Learned estimates of DFT results for real and hypothetical materials (not simulated directly):

compound, symmetry, functional, predicted band gap E_g [eV]
SrMg(CO3)2, R-3, ML-HSE06 hybrid DFT, 6.99
Bi7ScSn6O24, P1, ML-HSE06 hybrid DFT, 4.08
BaSr2As2O8, P2/m, ML-HSE06 hybrid DFT, 5.99
Bi6O6TeCl4, R-3m, ML-HSE06 hybrid DFT, 1.69
LaPd2F11, I4/mcm, ML-HSE06 hybrid DFT, 3.33
Hf4Ge2Br5Cl15, P1, ML-HSE06 hybrid DFT, 4.20
HfTaRu2SbTe, P-4m2, ML-DD-r2SCANH with spin-orbit coupling, 0.94
Ba2LaRuO6, R-3, ML-HSE06 hybrid DFT, 2.43
NiCoGeSe4, I-4, ML-HSE06 hybrid DFT, 1.47
La3LuO6, C2/m, ML-HSE06 hybrid DFT, 5.08
HfTi4Cu4Sb4Pt2Pb2, I-42m, ML-HSE06 hybrid DFT, 0.74
Fr3V3O8, P-3m1, ML-HSE06 hybrid DFT, 2.87